Machine-learning estimates, not calculations

ML-predicted r2SCAN+rVV10 gives the Rh (001)–α-MoB-type WB (110) interface (remark: this method has passed no lab check, and failed one on pairs that react) an ideal work of separation of 4.89 J m⁻².

ML-predicted r2SCAN+rVV10 gives the Ba (110)–Ti-terminated 211 MAX-type Ti2SnC (0001) interface (remark: this method has passed no lab check, and failed one on pairs that react) an ideal work of separation of 1.75 J m⁻².

ML-predicted r2SCAN+rVV10 gives cubic ZrN (100) grown on orthorhombic YCuS2 (100) (remark: this method failed a lab check: work of separation) an ideal work of separation of 0.98 J m⁻².

ML-predicted r2SCAN+rVV10 gives Pmmn RuB2(001) on Pm-3m CoAl(100) an ideal work of separation of 5.46 J m⁻².